Estimates, from a fitted model

For each compound: ML-estimated Debye temperature [kelvin]; ML-estimated formation enthalpy [eV/atom]; ML-estimated volume per atom [Å^3]; ML-estimated thermal conductivity κ [W/(m K)]
O8 S1 W2 270 -1.8 14.07 3.1
La1 Sb2 Zn2 240 -0.63 25.7 6.3
La3 P4 Pt3 260 -1.4 20.4 5.5
Co8 Si7 Yb4 380 -0.69 14.36 28
OsSb1.96As0.04 330 -0.07 21.1 8
Fe3CdN 390 -0.03 11.75 9
H4PdSe2 170 -0.15 14.93 1.8
Bi2 Pt5 180 -0.17 17.97 4.6
Sr$_{2}$CuTe$_{0.23}$W$_{0.77}$O$_{6}$ 370 -2.4 12.43 2.3
SrCr2Sb2 (I4/mmm) 210 -0.44 24.1 15
Nd$_{0.65}$La$_{0.35}$ 150 -0.05 35.1 10
Cu3 Na1 O12 W4 420 -1.8 11.32 2.1
Fe2 Se2 Tl1 170 -0.31 20.9 1.8
Pt1 Si2 360 -0.44 15.51 30
Mn3Si2Pd6 280 -0.56 14.48 18
Cr2 Cu1 Ni6 450 0.00 11.37 27